Machine-learning estimates, not calculations

formula, space group, case, theory, remark, E(3−/2−) - E_VBM [eV]
monoclinic HfO2, P21/c, "interstitial N next to interstitial vanadium (V, which isn't a vacancy)", surrogate HSE06 hybrid DFT, shallow levels aren't counted, 4.95